Machine-learning estimates, not calculations

Crystal, System, Functional, Binding energy (positive if they attract) (between neutral defects) [eV]
diamond cubic silicon, Pd-Pt pair (Pd_Si–Pt_Si), estimated HSE06, 1.22